Properties predicted by machine learning for known or invented materials.

ZrCa6O8 (No. 225), (111) surface plane; an ML model of the study of adsorption in HSE06+D4 (starting from r²SCAN's structures); E_ads(F) from HSE06+D4 -1.47 eV
Mn6InGa2O12 (Pmc21), (120) surface; ML-RPBE; DFT (RPBE) adsorption energy for H* -0.79 eV
ErCoSb (F-43m), (111) surface; an ML model of the study of adsorption in HSE06+D4 (starting from r²SCAN's structures); E_ads(S) from HSE06+D4 -3.20 eV
InMg2CuSe4 (No. 8), (010) surface plane; ML-RPBE; DFT (RPBE) adsorption energy for H* 0.73 eV
InNiMn (No. 194), (10-12) surface plane; ML-r²SCAN; E_ad of O using r²SCAN -0.49 eV
Co5PtAs3 (Imm2), (031) surface; ML-r²SCAN; ΔE_NH2* (r2SCAN) -0.36 eV
Hf2O4Si9 (I4/m), (123) surface; ML-r²SCAN; ΔE_OH* (r2SCAN) -1.74 eV
SrCa2Pt (Cmcm), (010) surface; ML-RPBE; DFT (RPBE) adsorption energy for O* -1.99 eV
Ag5Sn3 (C2/c), (221) surface; an ML model of the study of adsorption in HSE06 (starting from r²SCAN's structures); E_ads of OH (HSE06) 0.34 eV
LiIrGa2 (Fm-3m), (111) surface; ML-RPBE; DFT (RPBE) adsorption energy for O* -0.12 eV
TiSr12O12 (No. 139), (001) surface plane; ML-RPBE; RPBE adsorption energy of CO -0.85 eV
Ni8GaSi2 (C2/m), (11-2) surface; an ML model of the study of adsorption in HSE06+D4 (starting from r²SCAN+rVV10's structures); E_ads(H) from HSE06+D4 -0.89 eV
RuIr2Fe2 (No. 166), (01-15) surface plane; ML-RPBE; DFT (RPBE) adsorption energy for O* -0.05 eV
YMg14Mn (Amm2), (120) surface; ML-RPBE; DFT (RPBE) adsorption energy for N* -1.16 eV
FeMoAs2 (No. 26), (001) surface plane; ML-RPBE; DFT (RPBE) adsorption energy for C* 2.30 eV
PtMnKSiAs (No. 44), (001) surface plane; an ML model of the study of adsorption in HSE06+D4 (starting from r²SCAN's structures); E_ads(H) from HSE06+D4 0.26 eV